Properties predicted by machine learning for possibly hypothetical materials (not first-principles results).

ML-r2SCAN+rVV10 with HSE06 band edges run on tantalum disilicide (10-10)/CuBSe2(101) stack (remark: this method failed a lab check) finished: n-type barrier height = 1.62 eV